CoTe$_{8}$Pd$_{6}$Se$_{6}$ (No. 10)
functional: ML-r2SCAN+rVV10
Im ε$_{inter}$ at ħω = 3 eV: 10.5

Zr$_{3}$NiRhIrPd$_{3}$ (No. 174)
functional: ML-r²SCAN
Im ε$_{inter}$ at ħω = 3 eV: 20.5